Li₃Lu₃TiS₈ (R3̄m) by ML-r²SCAN shifted to the HSE06 gap → n (E ∥ c, λ = 589 nm) 2.6
Tl₂Zr(IO₃)₆ (R3̄) by ML-r²SCAN shifted to the HSE06 gap → n (E ∥ c, λ = 589 nm) 2.1
SiTeSe (P2₁/c) by ML-r²SCAN+rVV10 shifted to the HSE06 gap → n (E ∥ c, λ = 589 nm) 2.9
CsSc₂F₇ (P4₂/n) by ML-r²SCAN shifted to the HSE06 gap → n (E ∥ c, λ = 589 nm) 1.5
CsAgIn₂Te₄ (P1̄) by ML-r²SCAN shifted to the HSE06 gap → n (E ∥ c, λ = 589 nm) 3.2
CaH₆SeSN₄O₄ (P2₁/c) by ML-r²SCAN+rVV10 shifted to the HSE06 gap → n (E ∥ c, λ = 589 nm) 1.7
InNb₃O₉ (Pnma) by ML-r²SCAN shifted to the HSE06 gap → n (E ∥ c, λ = 589 nm) 2.3
Sn₄O₃S (Pmn2₁) by ML-r²SCAN+rVV10 shifted to the HSE06 gap → n (E ∥ c, λ = 589 nm) 3.0